Estimates from a network trained on simulations for possibly hypothetical materials:

We ran ML-r2SCAN shifted to the HSE06 gap on La₂O₃ [P4̄2₁c] and found that its estimated onset above band gap is 0.305 eV.
We ran ML-r2SCAN shifted to the HSE06 gap on Ac₅B₄N₉ [Pbcm] and found that its estimated onset above band gap is 0.498 eV.
We ran ML-r2SCAN+rVV10 shifted to the HSE06 gap on VAu₃Te₄ [P4̄3m] and found that its estimated onset above band gap is 0.358 eV.
We ran ML-r2SCAN shifted to the HSE06 gap + spin-orbit coupling on Bi₂YRb₃S₃O₃ [Cm] and found that its estimated onset above band gap is 0.129 eV.
We ran ML-r2SCAN+rVV10 shifted to the HSE06 gap on BiBaK₂H [P1̄] and found that its estimated onset above band gap is 0.193 eV.
When C₁₂H₆N₂O₄Pb [Pmn2₁] is calculated with ML-r2SCAN+rVV10 shifted to the HSE06 gap, the estimated onset above band gap is 0.108 eV.
When GaNpCs₄I₆Cl₆ [P1̄] is calculated with ML-r2SCAN+rVV10 shifted to the HSE06 gap, the estimated onset above band gap is 0.085 eV.
When PtCuF₆ [R3̄] is calculated with ML-r2SCAN+U shifted to the HSE06 gap, the estimated onset above band gap is 0.081 eV.